Provenance: each value below was estimated by a machine-learned model emulating the named method, and none was calculated or measured. Some random noise has been added.

System: a complex of substitutional In and Mn at an interstitial site (In_{Si}–Mnᵢ) in Si-I; functional: ML-DFT-HSE06; binding energy (positive if they attract) (between neutral defects): 1.5 eV.
In the case of the defect in diamond cubic Si (Fd-3m) made by adding one Cl atom in an interstitial position to a vacancy whose nearest neighbours include one Ga, the trap binding energy (last interstitial only, all species neutral, positive if trapped) from ML-DFT-HSE06 is 4.4 eV.
ML-DFT-HSE06 puts the complex binding energy (neutral defects, energy released on pairing) for a Cr_Ge-P_Ge pair in diamond-cubic germanium at 1.92 eV.
Method: ML-DFT-HSE06; property: binding energy of the added interstitial; structure: interstitial N bound to a vacancy with three Se on neighbouring lattice sites in diamond-cubic Ge (remark: all defects neutral); value: 1.1 eV.
With ML-DFT-HSE06, the Eb (neutral pair from neutral constituents, positive means attraction) for Br on Si's site next to C on Si's site in diamond cubic Si (Fd-3m) is about 1.0 eV.
Within ML-DFT-HSE06, the association energy for neutral defects (> 0 is attractive) for calcium at a substitutional site complexed with tellurium at a substitutional site (Ca_Ge–Te_Ge) in Ge comes to about 2.5 eV.
Applied to an O_Ge-Al_i pair in zinc blende Si0.5Ge0.5 (an ordered alloy), ML-DFT-HSE06 gives the binding energy (positive if they attract) (between neutral defects) as 4.1 eV.
Property: total binding energy (fully separated minus clustered, neutral charge states throughout); system: a complex of one vacancy and one Zn and one C on adjoining lattice sites in diamond cubic Si (Fd-3m); ML-DFT-HSE06 value: about 2.5 eV.
In this work, the binding energy of the added interstitial for a complex of one vacancy and one Bi on adjoining lattice sites in diamond cubic Si (No. 227) with an interstitial Nb atom attached (remark: all defects neutral) at the ML-DFT-HSE06 level is 2.84 eV.
System: Ru at an interstitial site held at the Se2V complex in diamond cubic silicon; functional: ML-DFT-HSE06; trapping energy (energy released when the neutral cluster binds one more neutral interstitial): 2.06 eV.
When Cr on Ge's site next to interstitial Zn in diamond-cubic Ge (Fd-3m) is treated with ML-DFT-HSE06, the binding energy (positive if they attract) (between neutral defects) is 1.98 eV.
In the ML-DFT-HSE06 description of the vacancy-centred C2V cluster in diamond cubic Si (Fd-3m) after capturing Hf at an interstitial site, the capture energy (drop in energy on adding one neutral interstitial to the neutral cluster) is about 5.4 eV.
